Estimated by a model fitted to DFT

Formula & Space group & System & Method & Remark & Result \\
\hline
α-Al2O3 & R-3c & vacancy of Al next to interstitial O & ML-predicted DFT-HSE06 & shallow levels aren't counted & (1−/2−) double acceptor level above the valence band 2.41 eV \\
2H-AlN & - & Na replacing Al complexed with As replacing Al & ML-DFT-HSE06 & shallow levels aren't counted & (2+/1+) double donor level above the valence band 0.35 eV \\
alpha-quartz GeO₂ & - & interstitial C atom complexed with Nb replacing Ge & surrogate DFT-HSE06 & shallow levels aren't counted & (3+/1+) transition level above the valence band 2.39 eV \\
monoclinic HfO₂ & - & Sn replacing Hf complexed with N replacing O & ML-predicted DFT-HSE06 & shallow levels aren't counted & (5+/4+) transition level above the valence band 0.57 eV \\
wurtzite GaN & P6₃mc & interstitial K atom complexed with an interstitial Fe atom & surrogate DFT-HSE06 & shallow levels aren't counted & (2+/1+) double donor level above the valence band 2.17 eV \\
bixbyite In2O3 & Ia-3 & Ga on In's site next to Mn on In's site & ML-predicted DFT-HSE06 & shallow levels aren't counted & (1+/0) donor level above the valence band 1.52 eV \\
β-Ga₂O₃ & C2/m & interstitial Li atom complexed with Sn replacing Ga & ML-estimated DFT-HSE06 & shallow levels aren't counted & (2+/0) transition level above the valence band 4.13 eV \\
monoclinic ZrO₂ & - & P replacing Zr complexed with C replacing O & surrogate DFT-HSE06 & shallow levels aren't counted & (1−/3−) transition level above the valence band 4.85 eV \\